Surrogate-model predictions

* film of rock-salt ErAs(100) on tetragonal Ta₂B(001): ML-estimated r2SCAN+rVV10 separation work 3 J m⁻²
* film of Heusler Co₂MnGe(111) on hexagonal C(0001): ML-estimated r2SCAN+rVV10 separation work 0.7 J m⁻²
* film of ZrSi2-type HfGe₂(010) on fcc Al(110): ML-estimated r2SCAN+rVV10 separation work 2.1 J m⁻²
* film of orthorhombic Y₄C₅(100) on tetragonal Co₂B(110): ML-estimated r2SCAN+rVV10 separation work 2.6 J m⁻²
* film of hcp Tl(0001) on fcc Au(111): ML-estimated r2SCAN+rVV10 separation work 1.6 J m⁻²
* I4/mmm Ba4Sb2O(001) on Fm-3m TbN(100): ML-estimated r2SCAN+rVV10 separation work 0.5 J m⁻²
* film of tetragonal ZrAl₃(101) on hexagonal Li₃As(101̄0): ML-estimated r2SCAN+rVV10 (remark: this method failed a lab check: work of separation) separation work 1.2 J m⁻²
* film of β-Mo₂N(001) on orthorhombic YSi(001): ML-estimated r2SCAN+rVV10 separation work 2.4 J m⁻²
* film of tetragonal Hf₃Si₂(110) on hexagonal WC(101̄1): ML-estimated r2SCAN+rVV10 separation work 4.5 J m⁻²
* film of post-perovskite CaPtO₃(010) on hexagonal AlN(101̄0): ML-estimated r2SCAN+rVV10 separation work 1.7 J m⁻²
* film of cubic ScPtSb(110) on rock-salt MgO(100): ML-estimated r2SCAN+rVV10 separation work 0.7 J m⁻²
* film of cubic ScS(100) on cubic LaZn(110): ML-estimated r2SCAN+rVV10 separation work 1.2 J m⁻²